Estimates for ideal, clean interfaces

estimated r²SCAN+rVV10 run on Co(111) (Fm-3m)/NiO(100) (Fm-3m) junction (remark: this method failed a lab check: work of separation) finished: work of separation (WoS) = 1.17 J m-2
estimated r²SCAN+rVV10 run on Ta(111) (Im-3m)/Sn(110) (I4_1/amd) junction finished: work of separation (WoS) = 3.41 J m-2